{"compound": "ordered LaHg₂.₅Zn₁.₅", "space_group": "Cmmm, No. 65", "method": "ML-r²SCAN", "E_f [eV per atom]": -0.38}
{"compound": "IPbSbSeTe", "space_group": "P321, No. 150", "method": "ML-r²SCAN+rVV10", "E_f [eV per atom]": -0.42}
{"compound": "amorphous Si₁₂As₂₉Se₃₃S₂₆", "method": "ML-r²SCAN+D3", "remark": "a learned potential made the glass", "ΔEf [eV per atom]": -0.21}
{"compound": "C₂Hf₆N₅", "space_group": "C2/m, No. 12", "method": "ML-r²SCAN", "plasma frequency ωp [eV]": 4.22}